# A fitted model's guesses for materials that may not exist

Crystal	Functional	Remark	Formation energy per atom [eV per atom]
amorphous Zn54Ga36In10 oxide	ML-r2SCAN+rVV10	a learned potential made the glass	-1.75